Surrogate-model predictions

ML-r2SCAN+rVV10 gives the P-62m CaAgP(10-10)/I4_122 CdAs2(100) interface a work of separation of 1.3 J m-2.
ML-r2SCAN+rVV10 gives the P4/mmm SrNb4O6(001)/Cmcm CaAg(111) interface a work of separation of 1.9 J m-2.
ML-r2SCAN+rVV10 gives Im-3m W(100) on I4/mmm Gd2BiO2(001) a work of separation of 3 J m-2.
ML-r2SCAN+rVV10 gives MoO3(100) covered by Nb(110) (remark: this method failed a lab check: a work of adhesion's change between two substrates) a work of separation of 3.6 J m-2.
ML-r2SCAN+rVV10 gives the Fm-3m Rh(111)/F-43m ZnSe(110) interface (remark: this method failed a lab check: work of separation) a work of separation of 1.7 J m-2.
ML-r2SCAN+rVV10 gives the Fm-3m NiSi2(110)/P-6m2 LiPd(10-11) interface a work of separation of 2.5 J m-2.
ML-r2SCAN+rVV10 predicts that the Fm-3m Pb(110)/I4/mmm Pr2O2Te(101) interface (remark: this method failed a lab check: work of separation) has a work of separation of 0.5 J m-2.
ML-r2SCAN+rVV10 predicts that the Fm-3m MgO(100)/P-3m1 Li2CeP2(10-11) interface has a work of separation of 0.5 J m-2.
ML-r2SCAN+rVV10 predicts that the P6_3/mmc Ti2AlC(0001)/P4/nmm ZrSiSe(001) interface has a work of separation of 2.8 J m-2.
ML-r2SCAN+rVV10 gives Tl(0001) on TiB(101) (FeB structure) (remark: this method has passed no lab check, and failed one on pairs that react) a work of separation of 1.8 J m-2.
ML-r2SCAN+rVV10 predicts that the P6_3/m Ti3Se4(10-10)/P2_1/m TiS3(001) interface (remark: this method failed a lab check: work of separation) has a work of separation of 1.7 J m-2.
ML-r2SCAN+rVV10 predicts that the Pm-3m ZrRu(100)/R-3 MgPSe3(0001) interface (remark: this method failed a lab check: work of separation) has a work of separation of 3.1 J m-2.
ML-r2SCAN+rVV10 predicts that the F-43m ZnS(110)/Fm-3m KH(100) interface has a work of separation of 0.4 J m-2.
ML-r2SCAN+rVV10 predicts that Cmcm YGe3(001) on C2/m Ni3Sn4(001) has a work of separation of 1.8 J m-2.
ML-r2SCAN+rVV10 predicts that the Fm-3m AgBr(111)/Pm-3m CsCl(110) interface has a work of separation of 0.4 J m-2.
ML-r2SCAN+rVV10 gives the P4/mbm Mo3B2(201)/P4/nmm LaOCl(001) interface (remark: this method failed a lab check: work of separation) a work of separation of 0.6 J m-2.